Surrogate-model predictions

polar orthorhombic HfO2 [Pca21, no. 29], defect pair of Ni at an interstitial site and Lu incorporated on the Hf sublattice
functional: ML-estimated HSE06
binding energy (positive if they attract) (Lu_Hf(-1) + Ni_i(-1) → Lu_Hf–Ni_i(-2)): 0.09 eV